Estimates for ideal, clean interfaces

When a film of Cu(111) on YbPd(110) is calculated with ML-predicted r²SCAN+rVV10, the interface separation energy is 2.61 J m⁻².
When a film of CaNb2O6(100) on Ge(110) is calculated with ML-predicted r²SCAN+rVV10, the interface separation energy is 0.52 J m⁻².
When a film of Mo3B2(110) on Ta3B2(110) is calculated with ML-predicted r²SCAN+rVV10, the interface separation energy is 7.79 J m⁻².
We ran ML-predicted r²SCAN+rVV10 on a film of Rh2P(111) on Ag(111) and found that its interface separation energy is 2.2 J m⁻².
When a film of V3Sb(110) on AuSn4(110) is calculated with ML-predicted r²SCAN+rVV10, the interface separation energy is 3.58 J m⁻².
We ran ML-predicted r²SCAN+rVV10 on a film of VB2(10-12) on La2O2S(0001) (remark: this method failed a lab check: work of separation) and found that its interface separation energy is 1.68 J m⁻².
We ran ML-predicted r²SCAN+rVV10 on a film of TaB2(10-11) on AlNbO4(110) (remark: this method failed a lab check: work of separation) and found that its interface separation energy is 1.05 J m⁻².
We ran ML-predicted r²SCAN+rVV10 on P63/mcm Zr5Ge3(10-10) on P-6m2 WN(10-10) and found that its interface separation energy is 3.52 J m⁻².
When a film of Nb2AlC(10-10) on RbCl(100) is calculated with ML-predicted r²SCAN+rVV10 (remark: this method failed a lab check: work of separation), the interface separation energy is 0.37 J m⁻².
When a film of SrRuO3(010) on YP(100) is calculated with ML-predicted r²SCAN+rVV10, the interface separation energy is 3.43 J m⁻².
When a film of MnPt(101) on BaPdS2(110) is calculated with ML-predicted r²SCAN+rVV10 (remark: this method failed a lab check: work of separation), the interface separation energy is 1.46 J m⁻².
We ran ML-predicted r²SCAN+rVV10 on a film of HfB2(10-11) on MgCu2(111) and found that its interface separation energy is 3.3 J m⁻².
We ran ML-predicted r²SCAN+rVV10 on Cmcm TaB(010) on P-3m1 SrMg2Sb2(10-11) (remark: this method failed a lab check: work of separation) and found that its interface separation energy is 1.91 J m⁻².
When a film of PtGe2(110) on MgB2(10-10) is calculated with ML-predicted r²SCAN+rVV10, the interface separation energy is 2.09 J m⁻².
We ran ML-predicted r²SCAN+rVV10 on a film of YB12(110) on YbHg(100) and found that its interface separation energy is 3.19 J m⁻².
We ran ML-predicted r²SCAN+rVV10 on a film of WSi2(110) on CuBr(111)A (remark: this method failed a lab check: work of separation) and found that its interface separation energy is 1.43 J m⁻².
When Fm-3m Yb(111) on Fd-3m Bi2Ir2O7(111) is calculated with ML-predicted r²SCAN+rVV10, the interface separation energy is 3.88 J m⁻².
We ran ML-predicted r²SCAN+rVV10 on a film of Mo3Ge(100) on LaMg(100) and found that its interface separation energy is 2.79 J m⁻².
When a film of Zr2Ni(101) on ZnSb(010) is calculated with ML-predicted r²SCAN+rVV10 (remark: this method failed a lab check: work of separation), the interface separation energy is 2.61 J m⁻².
When a film of YCu5(0001) on TaO2(100) is calculated with ML-predicted r²SCAN+rVV10, the interface separation energy is 2.04 J m⁻².
We ran ML-predicted r²SCAN+rVV10 on a film of NaCl(100) on SmSI(0001) and found that its interface separation energy is 0.18 J m⁻².
We ran ML-predicted r²SCAN+rVV10 on a film of Fe4N(111) on SiS2(100) (remark: this method failed a lab check: work of separation) and found that its interface separation energy is 0.8 J m⁻².
When Fd-3m ZrW2(100) on P4/nmm BiOF(001) is calculated with ML-predicted r²SCAN+rVV10 (remark: this method failed a lab check: work of separation), the interface separation energy is 1.42 J m⁻².
When a film of TiAl(001) on SiO2(100) [P41212] is calculated with ML-predicted r²SCAN+rVV10 (remark: this method failed a lab check: work of separation), the interface separation energy is 3.25 J m⁻².
We ran ML-predicted r²SCAN+rVV10 on a film of Na(100) on MoSe2(0001) (remark: this method failed a lab check: work of separation) and found that its interface separation energy is 0.7 J m⁻².
When a film of Ti5Al2C3(0001) on InF3(0001) is calculated with ML-predicted r²SCAN+rVV10 (remark: this method failed a lab check: work of separation), the interface separation energy is 5.26 J m⁻².
We ran ML-predicted r²SCAN+rVV10 on a film of Al4CO4(010) on CuGaO2(01-12) and found that its interface separation energy is 1.03 J m⁻².
When a film of GaSe(0001) [P63/mmc] on Bi2Se3(0001) is calculated with ML-predicted r²SCAN+rVV10, the interface separation energy is 0.22 J m⁻².
When R-3m LiPb(11-20) on Pn-3m Ag2O(100) is calculated with ML-predicted r²SCAN+rVV10 (remark: this method failed a lab check: work of separation), the interface separation energy is 2.01 J m⁻².
When I-43d Bi4Ge3O12(100) on Pnma SrCO3(101) is calculated with ML-predicted r²SCAN+rVV10, the interface separation energy is 0.55 J m⁻².
When Fd-3m LaRh2(110) on Pnma Co2Si(100) is calculated with ML-predicted r²SCAN+rVV10, the interface separation energy is 3.95 J m⁻².
When a film of CuBS2(101) on ZnSiN2(010) is calculated with ML-predicted r²SCAN+rVV10, the interface separation energy is 1.19 J m⁻².